Learned estimates of DFT results for known or invented materials.

| Crystal | Symmetry | Method | Mean atomic volume [Å^3/atom] |
|---|---|---|---|
| NiZr2O5 | P-1 | ML-r²SCAN+U | 11.6 |